Within ML-DFT-r2SCAN, Mo/W site exchange in W₃Mo in P4/mmm (charge: 0) is found to have a ΔE for site exchange of a nearby atom pair of 0.0 eV.
Within ML-DFT-r2SCAN, Ba/Bi site exchange in BaBiO(SbO₃) in Pnma (charge: 0) is found to have a ΔE for site exchange of a nearby atom pair of 1.2 eV.
O/Ca site exchange in Ca₈O₇(O₂) in Immm (charge: 0) was studied in ML-DFT-r2SCAN, where its ΔE for site exchange of a nearby atom pair equals 8.6 eV.
Within ML-DFT-r2SCAN, Ba/Ca site exchange in Ba₇CaTi₈O₂₄ in I4mm (charge: 0) is found to have a ΔE for site exchange of a nearby atom pair of -0.1 eV.
Within ML-DFT-r2SCAN, Ni and Sn on each other's sites in La9Ni5SnGe9 in P4mm (charge: 0) is found to have a ΔE for site exchange of a nearby atom pair of 1.6 eV.
Within ML-DFT-r2SCAN, Y/B site exchange in YBO₃ in Pnma (charge: 0) is found to have a ΔE for site exchange of a nearby atom pair of 4.8 eV.
Al/Ta site exchange in YNiAl₄Ta₂ in R-3m (charge: 0) was studied in ML-DFT-r2SCAN, where its ΔE for site exchange of a nearby atom pair equals 1.5 eV.
Within ML-DFT-r2SCAN, H/C site exchange in C₁₀H₈ClNO in P-1 (charge: 0) is found to have a ΔE for site exchange of a nearby atom pair of 0.9 eV.